At the ML-r2SCAN+rVV10 level, Cs3LaTi4Te22S8 in R-3m shows a formation energy of -0.74 eV atom⁻¹.
At the ML-r2SCAN+U level, VHgAs2P3O13 in P-1 shows a formation energy of -2.01 eV atom⁻¹.
At the ML-r2SCAN+U+rVV10 level, Na7Mn2I11 in C2 shows a formation energy of -1.27 eV atom⁻¹.
At the ML-r²SCAN level, Fe6CdP4 in Amm2 shows a formation energy of -0.24 eV atom⁻¹.
According to ML-r²SCAN, CaCoIr2Ga4 in R-3m has a formation energy of -0.46 eV atom⁻¹.
At the ML-r²SCAN level, LaGaC3 in P6_3/mmc shows a formation energy of -0.24 eV atom⁻¹.
At the ML-r²SCAN level, ordered Ba0.25Sr0.25Ca0.5 in Cmcm shows a formation energy of 0.01 eV atom⁻¹.
According to ML-r²SCAN, Cu31Zr in Pm-3m has a formation energy of 0.01 eV atom⁻¹.